Estimates, from a fitted model

Columns: ML-estimated band gap [eV]; ML-estimated Debye temperature [K]
O4Se4SiTb4 is 2.02, 288
InGa0.94Ir0.06P2 is 1.80, 351
Ga1.93Sn0.07O3 is 4.95, 547
BaPb0.03Zn0.97Se2 is 2.48, 219
BaHgSnS3.9Se0.1 is 2.71, 188
Ba3TiIrS7 is 1.17, 243
InCuGe0.99Si0.01O4 is 2.57, 374
Cs2O2Pb is 2.51, 134